PbTiO3/BaTiO3 heterojunction, (001) orientation, at the in-plane lattice constant of Ba0.5Pb0.5Hf0.25Sn0.75O3; an ML model of a dielectric-dependent hybrid+SOC (remark: this method failed a lab check); conduction band discontinuity ΔE_c (positive if higher in BaTiO3): 0.0 eV
Sn15PbBe8Mg8P32 [P-4, tetragonal]; ML-HSE06; predicted band gap E_g: 1.5 eV
GaNi3Te2 [P6_3/mmc, hexagonal]; ML-PBEsol; room-temperature resistivity: 21 μΩ cm
HgCu2SiS4 [Pmn2_1, orthorhombic], Al dopant on a Si site; ML-r2SCAN with HSE06 band edges (remark: further charges may be stable); (1+/0) level relative to the valence band maximum: 0.0 eV
Yb/GaN(0001) Schottky contact; ML-r2SCAN with HSE06 band edges (remark: this method failed a lab check); electron injection barrier: 0.8 eV
amorphous zirconium aluminum oxynitride (Zr0.79Al0.21O0.948N0.632); ML-r2SCAN with HSE06's shift (remark: a learned potential made the glass; this method failed a lab check); predicted Tauc-plot optical bandgap: 3.3 eV
FeSi(100)/PtO2(110) interface; ML-r2SCAN+rVV10 (remark: this method failed a lab check); work of separation (WoS): 3.3 J/m^2
AlNb on amorphous SiO2; ML-r2SCAN (remark: a learned potential made the glass); unrelaxed work of separation: 1.0 J/m^2
MnCd2S3 [Cm, monoclinic]; ML-r2SCAN (remark: without LO-TO splitting); highest-frequency Γ mode without LO–TO splitting: 304 cm-1
Ta2VO3(AsO4)3 [P2/c]; ML-HSE06; electronic dielectric constant: 3.6
Ga3In3GeTe10 [P1, triclinic], Ge self-interstitial; ML-r2SCAN+rVV10 with HSE06 band edges (remark: further charges may be stable); (1+/0) level relative to the valence band maximum: 0.8 eV
Al3YO6 [P-1, triclinic], vacant Y site; ML-r2SCAN with HSE06 band edges (remark: further charges may be stable); (1+/0) level relative to the valence band maximum: 0.9 eV
Na3As(0001) contacted by CuAu(001); ML-r2SCAN+rVV10 with HSE06 band edges (remark: this method failed a lab check); electron injection barrier: -0.2 eV
a-Al2O3 with a crystalline ZrAlN2 metal gate, with 4.5 O/nm² at the interface; ML-r2SCAN (remark: a learned potential made the glass); unrelaxed work of separation: 4.4 J/m^2
C15H22O [P2_1, monoclinic]; ML-r2SCAN+rVV10; shear modulus: 5 GPa
amorphous Si0.42Ge0.32Sb0.18Se0.08; ML-r2SCAN+D3 (remark: a learned potential made the glass); predicted band gap excluding tail states: 1.3 eV